Estimates only: a machine-learned model predicted what each named method would give, and no value below is a calculation or measurement. Some random noise has been added.

ML-predicted r2SCAN puts the interfacial work of separation (both surfaces relaxed, impurity retained by the one that binds it more strongly) for the interface between Au(111) and TiSi2(010) (C49 structure) containing P impurities at 1.3e15 cm⁻² (remark: not checked against measurements) at 0.52 J/m2.
Our ML-predicted r2SCAN+rVV10 estimate of the work of adhesion (energy per area to part the interface into relaxed surfaces, leaving the impurity where the energy is lower) for the Al3Sc(111)/C49-type TiSi2(111) interface after the addition of an amount of N equivalent to 0.56 ML (remark: this method has passed no lab check, and failed one on pairs that react) is 1.33 J/m².
Modelling the Pt3Sn(111)/V-ended aluminium diboride-type VB2(0001) interface with 12.0 atoms/nm² of F (remark: this method has passed no lab check, and failed one on pairs that react) with ML-predicted r2SCAN+rVV10, one finds that the impurity-modified work of separation is about 0.42 J/m².
For a system consisting of the Ta(110)/tetragonal zirconia-type HfO2(101) boundary decorated with F at a coverage of 1 ML (remark: not checked against measurements), the ML-predicted r2SCAN relaxed work of separation is 0.4 J/m2.
The value we adopt for the ML-predicted r2SCAN+rVV10 interfacial work of separation of a film of Cu(001) on ZrO2-ended cubic perovskite-type BaZrO3(001) with F at an areal density of 4.5 nm^-2 at the interface (remark: this method failed a lab check: a work of adhesion's change between two substrates) is 0.9 J/m².
ML-predicted r2SCAN+rVV10 puts the interfacial work of separation for a film of Sc(0001) on TiSi-ended Mn5Si3-type Ti5Si3(0001) with an amount of Mn equivalent to 1/3 ML at the interface (remark: this method has passed no lab check, and failed one on pairs that react) at 3.3 J/m².
For reference, the ML-predicted r2SCAN separation energy per unit area (after relaxation, impurity kept on the side that minimizes the energy) for Si-ended CoSi(111) (FeSi structure) covered first with 3.0e14 atoms/cm² of N and then with W(110) (remark: not checked against measurements) is 3.27 J/m2.
Q: What is the ML-predicted r2SCAN+rVV10 relaxed work of adhesion for Cr(110) bonded to CrB-type NbB(111) with Cl at 12.9 atoms per nm² in between (remark: this method has passed no lab check, and failed one on pairs that react)? A: 1.9 J/m².
Method: ML-predicted r2SCAN+rVV10; property: relaxed work of separation (cost per unit area of detaching the film, with the impurity on the more favourable face); structure: Pb(001) in contact with Si-ended Mo3Si(110) (A15 structure) across an interface containing 2.5 atoms of S per square nanometre (remark: this method has passed no lab check, and failed one on pairs that react); value: 0.96 J/m².
ML-predicted r2SCAN+rVV10 | β-silicon nitride-type Si3N4(10-10) coated with Cr(110), with an amount of H equivalent to 0.56 ML at the boundary (remark: this method failed its lab check) | impurity-modified work of separation | 2.3 J/m²
Evaluating the relaxed separation work for the Rh(001)/PtCoO2(01-12) (delafossite structure) interface after the addition of 0.42 ML of H (remark: this method has passed no lab check, and failed one on pairs that react) with ML-predicted r2SCAN+rVV10 gives 2.5 J/m².
Here the relaxed work of separation (impurity left on the energetically preferred surface) for Pb(001) bonded to C40-type TaSi2(10-11) with an amount of N equivalent to 1.56 ML in between (remark: not checked against measurements) is given by ML-predicted r2SCAN as 0.21 J/m2.
Evaluating the interfacial work of separation for Ru(0001) on Pd-ended delafossite-type PdCoO2(0001) with 4.2e14 atoms/cm² of F between them (remark: this method has passed no lab check, and failed one on pairs that react) with ML-predicted r2SCAN+rVV10 gives about 3.13 J/m2.
